These calculated values have been blurred a little, so none is exact

Q: What does approximate HSE06 give for Sr on Hf's site next to a vacancy of O in HfO2 [Pca21] (remark: the host may rearrange around Sr_Hf–v_O(+2); the host may rearrange around Sr_Hf(+2))?
A: The binding energy for E_F pinned at the host's own trapped hole's level is 0.04 eV.